Estimated by a model fitted to DFT

Si-I, nearest-neighbour configuration of a single Pt atom replacing Si and interstitial Ni; ML-estimated HSE06; complex binding energy, Pt_Si(0) + Ni_i(0) → Pt_Si–Ni_i(0) 0.53 eV
SiC [F-43m], interstitial W diffusion, 3C, charge +4; surrogate r2SCAN; kinetic barrier to long-range diffusion 2.63 eV